Properties predicted by machine learning for materials that may not exist:

With ML-r2SCAN+rVV10, we obtain for HfInScS5(1-11) in P-1, no. 2 (from the bulk band edges) a VBM depth below vacuum of 6.44 eV.
With ML-HSE06, we obtain for PdBiO3(102) in P2_1/m, no. 11 (from the bulk band edges) a VBM depth below vacuum of 6.02 eV.
Calculations on Cd3Ga3Ge2NbO14(10-10) in P321, no. 150 (from the bulk band edges) with ML-r²SCAN yield a VBM depth below vacuum of 8.02 eV.
With ML-r2SCAN+rVV10, we obtain for the (102) surface of Ti2FeNiSb2 in I-42d (from the bulk band edges) a VBM depth below vacuum of 4.49 eV.
Calculations on the (4-3-11) surface of La3SnO6 in R-3 (from the bulk band edges) with ML-HSE06 yield a VBM depth below vacuum of 4.08 eV.
Calculations on HgZnCaTe3(01-1) in P-1, no. 2 (from the bulk band edges) with ML-HSE06 yield a VBM depth below vacuum of 5.47 eV.
With ML-r2SCAN+U, we obtain for Mn5Ca4Sr4P6O30(110) in C2/c, no. 15 (from the bulk band edges) a VBM depth below vacuum of 4.59 eV.
Calculations on TlBiMg2O6(20-1) in C2/m, no. 12 (from the bulk band edges) with ML-HSE06 yield a VBM depth below vacuum of 7.88 eV.
Calculations on GaAgS2(110) in I-42d, no. 122 (from the bulk band edges) with ML-r²SCAN yield a VBM depth below vacuum of 6.05 eV.
Calculations on NiSrF4(100) in Cmc2_1, no. 36 (from the bulk band edges) with ML-r2SCAN+U yield a VBM depth below vacuum of 6.52 eV.
With ML-r²SCAN, we obtain for Mg3Ge3Sb3As8P17(11-2) in C2/c, no. 15 (from the bulk band edges) a VBM depth below vacuum of 5.23 eV.
With ML-r2SCAN+rVV10, we obtain for SnTe2(100) in I-42d, no. 122 (from the bulk band edges) a VBM depth below vacuum of 5.10 eV.